Q: What does ML-r2SCAN+rVV10 give for Hg2SiSe4 (I-42m, no. 121)?
A: The mean κ_lat at 300 K with no phonon–isotope scattering (r2SCAN phonon BTE) is 0.6 W/m-K.

Q: What does ML-r²SCAN give for CaMg23Zn8S32 (P-42m, no. 111) (300 K)?
A: The κ_lat without phonon-isotope scattering is 12 W/m-K.

Q: What does ML-r²SCAN give for KCaGeNbO6 (F-43m, no. 216) (temperature: 300)?
A: The mean κ_lat at 300 K with no phonon–isotope scattering (r2SCAN phonon BTE) is 7 W/m-K.

Task: estimate the ML-r2SCAN+U result for Ba3FeCoSe6O18 (R-3c, no. 167) (300 K).
Answer: κ_lat without phonon-isotope scattering 1.7 W/m-K